the β-In0.5Al1.5O3/β-Al0.25In0.5Ga1.25O3 interface on β-Al0.25In0.25Ga1.5O3(010) was studied in an ML model of a dielectric-dependent hybrid + spin-orbit coupling (remark: this method failed a lab check), where its VBM of β-Al1.5In0.5O3 relative to β-Al0.25In0.5Ga1.25O3 equals -0.36 eV.

Within ML-DFT-r2SCAN, CaMgSn5 (Cmmm) is found to have a modulus of elasticity in shear of 16.0 GPa.